ML estimates for known or invented materials (not calculations):

- U3Pt3Sb4 (I-43d), temperature: 300: ML-r2SCAN meta-GGA mean lattice thermal conductivity with one isotope of each element at 300 K by the Boltzmann equation in r2SCAN 1.92 W/(m K)
- Ag2CuO2 (P4_332, no. 212), at a temperature of 300 K: ML-r2SCAN meta-GGA isotopically pure lattice thermal conductivity 2.15 W/(m K)
- Ba2Ga3Sb3Te11As10 (P31c, no. 159), temperature: 300: ML-r²SCAN+rVV10 mean lattice thermal conductivity with one isotope of each element at 300 K by the Boltzmann equation in r2SCAN 0.61 W/(m K)
- KNiPaS3 (Cmcm, no. 63), temperature: 300: ML-r²SCAN+rVV10 mean lattice thermal conductivity with one isotope of each element at 300 K by the Boltzmann equation in r2SCAN 2.53 W/(m K)
- BeGa2S4 (R-3, no. 148), temperature: 300: ML-r2SCAN meta-GGA mean lattice thermal conductivity with one isotope of each element at 300 K by the Boltzmann equation in r2SCAN 12.7 W/(m K)
- CaAl2C2 (I4/mcm, no. 140): ML-r2SCAN meta-GGA mean lattice thermal conductivity with one isotope of each element at 300 K by the Boltzmann equation in r2SCAN 19.4 W/(m K)
- Ca2Hf3P2O13 (C2/m): ML-r2SCAN meta-GGA mean lattice thermal conductivity with one isotope of each element at 300 K by the Boltzmann equation in r2SCAN 2.19 W/(m K)
- Mn2VO4(OH) (P-62m), at 300 K: ML-r2SCAN meta-GGA isotopically pure lattice thermal conductivity 5.0 W/(m K)
- Lu8Se3SO8 (P1, no. 1), temperature: 300: ML-r²SCAN+rVV10 mean lattice thermal conductivity with one isotope of each element at 300 K by the Boltzmann equation in r2SCAN 6.4 W/(m K)
- Na2S (sodium sulfide) (P4_32_12, no. 96), temperature: 300: ML-r2SCAN meta-GGA mean lattice thermal conductivity with one isotope of each element at 300 K by the Boltzmann equation in r2SCAN 2.52 W/(m K)
- Na2MgSnSe4 (P4_2/m, no. 84): ML-r²SCAN+rVV10 mean lattice thermal conductivity with one isotope of each element at 300 K by the Boltzmann equation in r2SCAN 0.74 W/(m K)
- Co4V2O9 (P-3c1), at 300 K: ML-r²SCAN+U isotopically pure lattice thermal conductivity 5.7 W/(m K)